Estimated by a model fitted to DFT

A Cr_i interstitial beside In in place of one Ga atom in wurtzite GaN was studied in estimated HSE06 (remark: shallow levels aren't counted), where its +3/+2 level, VBM-referenced equals 0.57 eV.

The 1NN complex of an extra Na atom between lattice sites with C occupying one O site in polar orthorhombic HfO2 was studied in ML-predicted HSE06 (remark: shallow levels aren't counted), where its +7/+5 level, VBM-referenced equals 2.14 eV.